Surrogate-model predictions

ML-predicted r²SCAN+rVV10 run on wurtzite-structured zinc oxide (112̄0) covered by ruthenium aluminide (110) (remark: this method failed a lab check: a work of adhesion's change between two substrates) finished: work of separation (WoS) = 1.79 J m⁻²
ML-predicted r²SCAN+rVV10 run on gold(100)/lead sesquioxide (102̄) (remark: this method failed a lab check: work of separation) finished: work of interfacial separation = 0.89 J m⁻²